Estimates from a network trained on simulations:

CaHf31Ge16N16 (space group Cm) was studied in ML-DFT (r2SCAN), where its predicted band-gap energy equals 0.0 eV. Within ML-DFT (r2SCAN), the (101) surface of ScTiW2 (space group P4/nmm) is found to have a surface energy γ of 2.1 J m-2. Ge-S-Sb glass (33 at.% S and 16 at.% Sb, balance Ge) was studied in ML-r2SCAN+rVV10 (remark: a learned potential made the glass), where its dens. equals 4.5 g/cm³. Hf$_{2}$ZrCo$_{3}$ (space group Cmmm) was studied in ML-DFT (r2SCAN), where its predicted band-gap energy equals 0.0 eV. The (100) facet of Fe$_{3}$Al$_{5}$O$_{12}$ (space group C2/m) was studied in ML-DFT (r2SCAN), where its IP equals 6.3 eV. Within ML-DFT (r2SCAN), glassy Co-B-Mo (32 at.% B and 11 at.% Mo, balance Co) (remark: a learned potential made the glass) is found to have a dens. of 8.3 g/cm³. β-AlGaO3/β-Al0.5In0.25Ga1.25O3 on β-Al1.5In0.5O3(−201) was studied in an ML model of a dielectric-dependent hybrid + SOC (remark: this method failed a lab check), where its E$_{c}$(β-Al$_{0.5}$In$_{0.25}$Ga$_{1.25}$O$_{3}$) - E$_{c}$(β-AlGaO$_{3}$) equals -0.5 eV. Within ML-DFT (PBEsol), Mg$_{8}$In$_{3}$Cu$_{3}$ (space group C2) is found to have a predicted band-gap energy of 0.0 eV. Within ML-r2SCAN and r2SCAN+rVV10, Cu$_{2}$Te$_{3}$S$_{4}$N$_{6}$ (space group Cm) is found to have a static dielectric constant of 16. Within an ML model of the study of a defect (r2SCAN+rVV10, against HSE06's band edges), a C interstitial defect ($\mathrm{C_{i}}$) in LiCeS$_{2}$ (space group Pnma) (remark: further charges may be stable) is found to have a ΔE$_{f}$ of the defect at midgap under optimal growth conditions for its formation of 3.5 eV. Na6Zn2CdSi2Ge4Se18 (space group P-1) was studied in ML-DFT (r2SCAN), where its high-frequency relative permittivity equals 5.4. ordered Rb$_{2}$RuI$_{0.5}$Br$_{2}$Cl$_{3.5}$ (space group I4/mmm) was studied in ML-r2SCAN+rVV10, where its electron effective mass equals 7 m0. amorphous Hf0.7Ta0.3O2.15 on monolayer MoSe2 was studied in ML-r2SCAN with hybrid band edges (remark: a learned potential made the glass; this method failed a lab check), where its ΔE$_{c}$ (Hf$_{0.7}$Ta$_{0.3}$O$_{2.15}$ relative to MoSe$_{2}$) equals 1.4 eV. Within ML-DFT (r2SCAN), Zr$_{5}$Ti$_{5}$Cr$_{3}$Pd$_{3}$S$_{2}$ (space group I-4m2) is found to have a heat of formation of -0.6 eV atom⁻¹. MgZn5Se3S3 (space group Pmm2) (carriers: holes) was studied in ML-HSE06 with spin-orbit coupling where it matters, averaged at 300 K, where its avg. m$_{h}$* at the HSE06 level equals 0.7 m0. Within ML-r2SCAN+rVV10, boron hafnium bismuth oxide glass (B$_{0.61}$Hf$_{0.23}$Bi$_{0.16}$O$_{1.615}$) (remark: a learned potential made the glass) is found to have a dens. of 5.4 g/cm³. Within ML-r2SCAN+rVV10, Rb2NaYCl6 (space group Fm-3m) (remark: without LO-TO splitting) is found to have a highest optical phonon frequency at Γ of 319 cm^-1. Hf$_{9}$Sn$_{7}$IrOsPd (space group Im-3) was studied in ML-DFT (r2SCAN), where its shear modulus equals 55 GPa. Within ML-DFT (r2SCAN), a Ti$_{3}$Cu$_{4}$ contact to 3C-SiC(001) is found to have an interfacial energy γ of 1.1 J m-2. A neutral Se vacancy ($\mathrm{V_{Se}}$) in ZnSnSe$_{3}$ (space group P222$_{1}$) (Se-rich) was studied in ML-r2SCAN+rVV10, where its formation energy equals 1.4 eV. In$_{2}$Sc$_{3}$Se$_{6}$ (space group C2/m) was studied in ML-DFT (r2SCAN), where its compression modulus equals 40 GPa. Within ML-r2SCAN+rVV10, a Rh(100) contact to 1L-ZrNCl is found to have an unrelaxed separation energy per unit area of 0.5 J m-2. The (10-10) surface of TeO3 (space group P31m) was studied in ML-DFT (r2SCAN), where its surface energy γ equals 0.9 J m-2. The dilute limit of Cu doping in metallic rhodium was studied in ML-DFT (r2SCAN), where its solution enthalpy referenced to the pure solute element equals 0.3 eV.